Predictions of a model fitted to DFT (not simulated directly):

compound & space group & method & IP [eV] \\
\hline
CdK$_2$Cl$_4$ (0 0 1) surface & No. 139 & ML-r2SCAN+rVV10 & 6.6 \\
MnNiF$_8$ (0 1 0) surface & No. 12 & ML-r2SCAN+rVV10 & 9.7 \\
Ag$_2$ZnSe$_2$O$_6$ (01-18) surface & No. 148 & ML-DFT (r2SCAN) & 5.9 \\
GaZnBO$_4$ (0 1 1) surface & No. 74 & ML-DFT (r2SCAN) & 5.9 \\